Crystal; Symmetry; Functional; Remark; Result
TiIn2Sn; P4/mmm, #123; ML-DFT (r2SCAN); -; minimum principal-axis bare plasma energy ħω_p,min 4.23 eV
MnPd9Si2; R-3m; ML-DFT (r2SCAN); -; second-order elastic constant C11 249 GPa
Zr4Ta6Ga3CoCu2; P4/mmm, #123; ML-DFT (r2SCAN); probably metallic, and in good metals electrons carry most of the heat; lower limit of lattice thermal conductivity 0.787 W/m-K
NiPd(PO4)2; P21/m, #11; ML-r²SCAN+U; -; lower limit of lattice thermal conductivity 1.42 W/m-K
Ni6Nb2Os; P-3m1, #164; ML-DFT (r2SCAN); -; R(650 nm) 61.3 %
amorphous AgNaGaSe (atomic ratio Ag:Na:Ga:Se = 31:21:13:35); -; ML-r²SCAN+rVV10; a learned potential made the glass; ⟨CN⟩ 5.5
Ce2Se4F; R-3m; ML-DFT (r2SCAN); -; imaginary part of the interband dielectric function at 1 eV 6.8
Fr3Ag2Ge3; Cmcm, #63; ML-DFT (r2SCAN); -; D(EF) 0.359 per eV per atom
KLa3CCl6; C2/m, #12; ML-r²SCAN+rVV10 shifted to the HSE06 gap; -; photon energy at which the direct absorption coefficient reaches 10 μm⁻¹ 1.75 eV
LaZn6Sb3; P1; ML-DFT (r2SCAN); -; largest intraband plasma frequency 1.92 eV
V7Se12; C2/m; ML-r²SCAN+D4; -; lowest energy among non-FM spin configurations, referenced to FM 6 meV per magnetic atom
SrAgInF6; P-31c, #163; ML-DFT (r2SCAN); -; second-order elastic constant C12 58 GPa
Tl2PbCdCl6; C2/m, #12; ML-r²SCAN+rVV10 shifted to the HSE06 gap; -; Δn (long-wavelength limit) 0.0243
Na3Mg3Bi9Mo5Cl6O30; P21, #4; ML-DFT (r2SCAN); -; D_calc 6.02 g cm⁻³
BaY2Al6; P6/mmm, #191; ML-DFT (r2SCAN); -; transverse wave speed cT 3.67 km/s
TaScAu; Imm2, #44; ML-DFT (r2SCAN); -; imaginary part of the interband dielectric function at 0.75 eV 39.8